Estimates, from a fitted model

Columns: ML-estimated band gap [eV]; ML-estimated Young modulus [gigapascals]; ML-estimated thermal conductivity [W/(cm K)]; ML-estimated heat of formation [eV/atom]; ML-estimated shear modulus [GPa]
Yb4Ti(SO)4 = 1.5, 121, 0.0192, -2.84, 46.8
orthorhombic Nd0.5La4.5Cu6.33S7O4 (Imma, orthorhombic) = 2.0, 103, 0.0121, -1.96, 41.2
ZrS0.8Te0.2Se = 0.8, 57, 0.0338, -1.56, 23.8
NaAl0.28W1.72O6 = 3.5, 95, 0.0225, -2.32, 37.8
triclinic BiMnVS5 (P-1, triclinic) = 0.9, 50.0, 0.0119, -0.74, 20.3
Sm3Ru2IO8 = 0.9, 138, 0.0222, -2.55, 52
orthorhombic Ni2Si0.96Ge0.04O4 (Pnma, orthorhombic) = 4.6, 207, 0.053, -2.06, 81
La0.2Ce0.8ClCN2 = 3.4, 80, 0.0243, -1.39, 30.8
BaMn2S3 = 2.4, 72, 0.0145, -1.56, 29.2
Tb2CsCuSe4 = 1.6, 64, 0.0104, -1.72, 25.0
PbAlSbO4 = 3.3, 67, 0.0173, -2.07, 26.6
K2TaCuS4 = 2.9, 24.3, 0.0122, -1.20, 9.7
Ba2Ga0.6Fe0.4SbO6 = 2.6, 151, 0.0254, -2.49, 59
Ba0.95Sr0.05TiO3 = 3.3, 191, 0.0386, -3.45, 75
Ag0.9Cs0.1CNO = 3.9, 17.3, 0.0105, -0.32, 6.8
K2PtO2 = 2.1, 79, 0.0295, -1.27, 30.8
Y4Ga0.85In0.15SbS9 = 2.1, 78, 0.0095, -1.75, 29.9
MnCoWO6 = 1.5, 184, 0.0355, -1.90, 73
monoclinic Lu3BrN2O8 (C2/c, monoclinic) = 3.7, 77, 0.0185, -2.21, 29.5
ErSnCuTe4Hg = 0.52, 44.9, 0.0064, -0.59, 17.3
Cd3PbSb4O14 = 3.2, 182, 0.0280, -1.58, 70
RhBiSSeO = 0.49, 86, 0.0163, -0.68, 34.1
Ge0.12TePb0.88 = 0.29, 59, 0.0136, -0.34, 23.0
Tl2Zn3(GeS4)2 = 2.8, 47.6, 0.0103, -0.68, 18.5